# Approximate values from a learned model

We ran ML-r2SCAN+rVV10 on monolayer h-BN on RuO2(110) and found that its unrelaxed work of separation W_sep is 0.42 J/m^2.